ML-r²SCAN gives silicon(001) covered by Ni3Sn4, with S segregation an interface energy per unit area of 0.65 J/m2.
ML-r²SCAN predicts that W on ZnS(110) has an interface energy per unit area of 1.96 J/m2.
ML-r²SCAN predicts that Ga2AsSb(001) covered by erbium monosulfide has an interface energy per unit area of 0.21 J/m2.
ML-r²SCAN gives indium phosphide (001) covered by Au3In an interface energy per unit area of 0.40 J/m2.
ML-r²SCAN gives β-Ga2O3(100) covered by Hf2Cu an interface energy per unit area of -3.74 J/m2.
ML-r²SCAN gives Rh on F-terminated diamond(111) an interface energy per unit area of -3.17 J/m2.
ML-r²SCAN gives AlGaN2(0001) covered by PtIn2 an interface energy per unit area of 1.78 J/m2.
ML-r²SCAN gives gallium antimonide (001) covered by ZrIr2 an interface energy per unit area of 0.82 J/m2.
ML-r²SCAN gives PdSi on InGaAs2(110) an interface energy per unit area of 0.66 J/m2.
ML-r²SCAN gives TaNi2 on Cd2SeTe(001) an interface energy per unit area of 1.06 J/m2.
ML-r²SCAN gives aluminum phosphide (110) covered by YAu an interface energy per unit area of -0.02 J/m2.
ML-r²SCAN predicts that AuPb2 on BP(001) has an interface energy per unit area of 0.97 J/m2.
ML-r²SCAN gives gallium phosphide (001) covered by MoIr an interface energy per unit area of 1.09 J/m2.
ML-r²SCAN predicts that aluminum nitride (000-1) covered by C49-TiSi2 has an interface energy per unit area of 2.11 J/m2.
ML-r²SCAN predicts that silicon(111) covered by ErAu2 has an interface energy per unit area of 0.60 J/m2.
ML-r²SCAN gives SiGe(110) covered by CoGa3 an interface energy per unit area of 0.86 J/m2.
ML-r²SCAN predicts that aluminum antimonide (110) covered by Ti2In5 has an interface energy per unit area of 0.79 J/m2.
ML-r²SCAN gives boron arsenide (001) covered by Zr3Cu4Si2 an interface energy per unit area of 0.67 J/m2.
ML-r²SCAN predicts that zinc selenide (001) covered by TaPd3 has an interface energy per unit area of 0.98 J/m2.
ML-r²SCAN predicts that TaPt2 on Si(001), with segregated W has an interface energy per unit area of 0.56 J/m2.
ML-r²SCAN gives AlGaSb2(001) covered by calcium monosilicide an interface energy per unit area of -0.24 J/m2.
ML-r²SCAN gives F-terminated diamond(110) covered by ScCo an interface energy per unit area of -4.71 J/m2.
ML-r²SCAN gives gallium antimonide (001) covered by Ti2AlC an interface energy per unit area of 0.27 J/m2.
ML-r²SCAN gives Ta on 4H-SiC(000-1) an interface energy per unit area of 0.96 J/m2.